Machine-learning estimates (not simulated directly):

ML-r2SCAN+rVV10 run on Al–Mg–Si–Y–O glass (19.1 at.% Al, 15.7 at.% Mg, 3.8 at.% Si, 3.8 at.% Y and 57.6 at.% O) (remark: a learned potential made the glass) finished: gravimetric density = 3.24 g cm⁻³
ML-RPBE run on gallium telluride (Ga3Te8) [R-3], (10-11) facet finished: OH adsorption energy (RPBE) = 0.53 eV
ML-r2SCAN with HSE06's shift run on amorphous Sb46Ge10Se36S8 (remark: a learned potential made the glass; this method failed a lab check) finished: estimated Eg (Tauc) = 0.71 eV
ML-HSE06 hybrid DFT run on SnGe3O8 [Immm], H_i center (remark: further charges may be stable) finished: charge-state transition level (0/+1) referenced to the VBM = 3.29 eV